Estimates, from a fitted model

# ML-estimated enthalpy of formation from the elements [eV per atom]; ML-estimated thermal conductivity [W/(cm K)]; ML-estimated volume per atom [Å³]; ML-estimated Young's modulus [GPa]
Cs2BeF4 = -3.32, 0.0101, 19.83, 25.3
Ba3LaGe8 = -0.61, 0.076, 26.7, 65
Zr7N8 = -1.88, 0.51, 12.00, 372
ScB3O6 = -3.03, 0.173, 9.21, 226
AgS2 (Pa-3) = -0.09, 0.109, 19.53, 46.8
VMo2 (Fd-3m) = -0.04, 0.59, 15.17, 206
Ba4TiO6 = -3.16, 0.0112, 17.78, 103
YbCu3 (Pm-3m) = -0.16, 0.51, 16.02, 85
Cs2PdBr4 = -1.44, 0.0079, 41.8, 13.1
Pb0.5Sn0.5Se = -0.46, 0.0095, 27.7, 63
Ti3Si = -0.52, 0.116, 15.87, 185
Ca2S3 = -1.88, 0.0289, 22.8, 70
Ba4TlH3F8 = -3.02, 0.0108, 17.21, 44.9
Ba2Si2CO8 = -3.00, 0.0170, 14.84, 85
Sr5Hf3F22 = -4.17, 0.0162, 13.61, 80
In5GdCo = -0.33, 0.399, 22.2, 98
TmAs2 (Fm-3m) = -1.01, 0.075, 21.0, 114
Sr3Al2F12 = -4.12, 0.0241, 13.21, 84
NdGeO3 = -2.90, 0.0393, 13.60, 145
ZnSiF6 = -3.20, 0.0397, 11.42, 73
Ca2MnMoO6 = -2.67, 0.0228, 11.94, 156
CaMo2O5 = -2.40, 0.066, 12.59, 149
RuSi2 = -0.50, 0.168, 13.81, 274
RbSrN = -0.33, 0.0188, 26.2, 33.8